Output of a DFT surrogate (not simulated directly):

With ML-DFT-r2SCAN, we obtain for Ga at infinite dilution in bcc Mo a solution energy relative to the elemental solute of -0.2 eV.